Surrogate-model predictions

{"compound": "ZrO2", "space_group": "P42/nmc", "system": "interstitial In diffusion, tetragonal, charge +3", "method": "ML-r2SCAN", "migration enthalpy [eV]": 2.1}